Estimated by a model fitted to DFT

Compound  Space group  System  Theory  Energy gain upon As_O(+3) + H_i(+1) → As_O–H_i(+4) [eV]
monoclinic HfO2  P21/c  hydrogen atom at an interstitial site beside arsenic in place of one oxygen atom  surrogate HSE06  -0.15